Ra17Ca9SnO27 [P3m1, trigonal] / ML-PBE0 / energy of formation -2.48 eV/atom